Estimated by a model fitted to DFT

At the ML-r²SCAN+rVV10 level, ZrIr₃(111)/WSe₂(0001) (remark: this method failed a lab check: work of separation) shows an interface separation energy of 1.54 J m⁻².
At the ML-r²SCAN+rVV10 level, Pnma FeB(110) on Fm-3m PbS(100) (remark: this method failed a lab check: work of separation) shows an interface separation energy of 1.22 J m⁻².